Estimates from a network trained on simulations for materials that may not exist (not first-principles results)

When the VB(101) (CrB structure)/V(110) interface is calculated with ML-r2SCAN+rVV10 (remark: this method failed a lab check), the work of separation is 5.4 J/m².

We ran ML-r2SCAN+rVV10 on the V-terminated VB$_2$(0001) (aluminium diboride structure)/Co(0001) interface (remark: this method failed a lab check) and found that its work of separation is 5.3 J/m².